## BaTa2O6 in Pbam
ML-DFT (r2SCAN) results
electronic permittivity: 4.51

## BaHoAgTe₃ in Cmcm
ML-r2SCAN+rVV10 and PBEsol results
electronic permittivity: 9.1

## AgZnInTe₃ in Cm
ML-r2SCAN and r2SCAN+rVV10 results
electronic permittivity: 9.1

## K₂GeTe₃ in P-1
ML-DFT (r2SCAN) results
electronic permittivity by r2SCAN: 5.42

## Bi₃BO₆ in Cmc2₁
ML-hybrid DFT (HSE06) results
electronic permittivity: 5.32

## ordered InSe₀.₉₃₇₅S₀.₀₆₂₅ in Cm
ML-DFT (r2SCAN) results
electronic permittivity by r2SCAN: 7.31

## MgSrUF₈ in I-4
ML-r2SCAN+U and HSE06 results
electronic permittivity: 2.29

## KPrS2 in R-3m
ML-hybrid DFT (HSE06) results
electronic permittivity: 4.45

## SnTi₁₁O₂₄ in Immm
ML-r2SCAN+U results
electronic permittivity: 6.43

## AcScSb₂O₆ in R3c
ML-DFT (r2SCAN) results
electronic permittivity: 4.32

## Cd₃PdO₂(LuO₃)₂ in C2/m
ML-hybrid DFT (HSE06) results
electronic permittivity: 4.78

## Na₃NpO₄ in Fmmm
ML-DFT (r2SCAN) results
electronic permittivity: 3.54

## Ti₉Mn₄Fe₂O₂₄ in P6₃mc
ML-DFT (r2SCAN) results
electronic permittivity by r2SCAN: 6.56

## KCu₃O₄ in C2/m
ML-DFT (r2SCAN) results
electronic permittivity by r2SCAN: 6.09

## TaO₂F (tantalum dioxide fluoride) in Ima2
ML-DFT (r2SCAN) results
electronic permittivity: 4.03

## Rb4Re2O9 in P1
ML-DFT (r2SCAN) results
electronic permittivity: 2.64

## CaCuSn₂O₆ in P2₁/c
ML-hybrid DFT (HSE06) results
electronic permittivity: 3.98

## Gd₃AlTa₁₂O₃₆ in Cm
ML-DFT (r2SCAN) results
electronic permittivity: 4.69

## La2NiO3F2 in Cccm
ML-hybrid DFT (HSE06) results
electronic permittivity: 3.69

## FrRbNaAlTe₃ in Pmma
ML-DFT (r2SCAN) results
electronic permittivity by r2SCAN: 4.33

## Zr₂MgInBr₆ in P1
ML-hybrid DFT (HSE06) results
electronic permittivity: 5.42

## ordered Hf₀.₉₃₇₅Zr₀.₀₆₂₅O₂ in P3m1
ML-DFT (r2SCAN) results
electronic permittivity by r2SCAN: 4.65

## ScPdF6 in R-3
ML-hybrid DFT (HSE06) results
electronic permittivity: 2.69

## MgBi₂O₄ in C2/m
ML-hybrid DFT (HSE06) results
electronic permittivity: 4.83

## LiIrCdH₆ in F-43m
ML-hybrid DFT (HSE06) results
electronic permittivity: 4.57

## RbPuCl₅ in C2/c
ML-hybrid DFT (HSE06) results
electronic permittivity: 2.90

## Rb₃VCl₇ in P4/mbm
ML-r2SCAN+U and HSE06 results
electronic permittivity: 3.04

## Li₆LaAs₃ in P1
ML-HSEsol results
electronic permittivity: 8.7

## Sr₂PdO₃ in Immm
ML-hybrid DFT (HSE06) results
electronic permittivity: 4.45

## PrAsO₄ (praseodymium orthoarsenate) in I4₁/amd
ML-hybrid DFT (HSE06) results
electronic permittivity: 3.17

## NaB3Se5 in Pna21
ML-DFT (r2SCAN) results
electronic permittivity by r2SCAN: 5.19

## RbCu(OH)₄ in Amm2
ML-DFT (r2SCAN) results
electronic permittivity by r2SCAN: 2.83